Surrogate-model predictions

Formula	Space group	System	Theory	Long-range migration barrier [eV]
ZrO2	P21/c	migration of interstitial cobalt, monoclinic, charge +1	ML-estimated r2SCAN	2.88